- ZnSiAs2 in I-42d, Si and Zn on each other's sites, charge: 0: ML-r2SCAN meta-GGA antisite pair formation energy (nearby sites) 1.26 eV
- Zn9Pd3Mg2 in Pnna, Zn–Pd exchange defect, charge: 0: ML-r2SCAN meta-GGA antisite pair formation energy (nearby sites) 0.32 eV
- KAuN4O12 in P21/c, Au–N exchange defect, charge: 0: ML-r2SCAN meta-GGA antisite pair formation energy (nearby sites) 2.65 eV
- Bi2AgSe4 in Fd-3m, Ag–Bi exchange defect, charge: 0: ML-r2SCAN meta-GGA antisite pair formation energy (nearby sites) 0.48 eV